Surrogate-model predictions

Within surrogate HSE06, a C_i interstitial beside a Ga atom occupying a C site in 4H-SiC is found to have a complex binding energy, Ga_C(0) + C_i(+2) → Ga_C–C_i(+2) of 2.15 eV.